Task: estimate the ML-r²SCAN with HSE06 band edges result for W<sub>Sb</sub> in monoclinic AgGeSbO<sub>5</sub> (space group C2/c) (in the growth that favours it most) (remark: further charges may be stable).
Answer: energy of formation for net charge +1 with the electron chemical potential at the VBM -0.15 eV

Q: What does ML-r2SCAN meta-GGA give for tetragonal BiRuSc<sub>6</sub> (space group I4/mmm)?
A: The localised surface plasmon Q factor (−ε<sub>1</sub>/ε<sub>2</sub>) for 633 nm light is 0.00.